These calculated values have been blurred a little, so none is exact

[approximate hybrid DFT (HSE06)] β-Ga2O3, indium substitutional on gallium next to a gallium vacancy (InGa–VGa) (remark: In_Ga–v_Ga(+1) can rearrange into a lower defect; In_Ga–v_Ga can rearrange into a lower defect; the host may rearrange around In_Ga–v_Ga(+1); v_Ga(+1) can rearrange into a lower defect; the host may rearrange around v_Ga(+1); v_Ga can rearrange into a lower defect): pair binding energy (positive = bound) for In_Ga^{×} + V_Ga^{•} → (In_Ga-V_Ga)^{•} = -0.91 eV
[approximate hybrid DFT (HSE06)] wurtzite GaN, indium substitutional on gallium next to a fluorine interstitial defect (In_Ga–F_i) (remark: In_Ga–F_i can rearrange into a lower defect; F_i can rearrange into a lower defect): pair binding energy (positive = bound) for In_Ga^{×} + F_i′ → (In_Ga-F_i)′ = 0.07 eV
[approximate hybrid DFT (HSE06)] wurtzite AlN in P63mc, lithium substitutional on aluminum next to a lithium substitutional on aluminum (LiAl–LiAl) (remark: Li_Al–Li_Al(-4) may not be converged; Li_Al–Li_Al can rearrange into a lower defect): pair binding energy (positive = bound) for Fermi energy at the conduction band edge = -2.34 eV
[approximate hybrid DFT (HSE06)] zircon-type HfSiO4, aluminum substitutional on silicon next to a boron substitutional on silicon (AlSi–BSi) (remark: Al_Si–B_Si can rearrange into a lower defect): pair binding energy (positive = bound) for Al_Si′ + B_Si^{×} → (Al_Si-B_Si)′ = 0.3 eV
[approximate hybrid DFT (HSE06)] bixbyite Y2O3, aluminum substitutional on yttrium next to an oxygen self-interstitial (Al_Y–O_i): pair binding energy (positive = bound) for Al_Y^{×} + O_i′′ → (Al_Y-O_i)′′ = -0.37 eV
[approximate hybrid DFT (HSE06)] BN in F-43m, C on N's site next to C on N's site: pair binding energy (positive = bound) for neutral defects = 1.31 eV
[approximate hybrid DFT (HSE06)] wurtzite ZnO, silver substitutional on zinc next to a gallium substitutional on zinc (AgZn–GaZn): pair binding energy (positive = bound) for Fermi energy at mid-gap = 0.36 eV
[approximate hybrid DFT (HSE06)] cubic In2O3, carbon substitutional on oxygen next to a molybdenum substitutional on indium (CO–MoIn) (remark: C_O(+6) may not be converged; a level of C_O–Mo_In may be missing): pair binding energy (positive = bound) for Fermi energy at mid-gap = -2.73 eV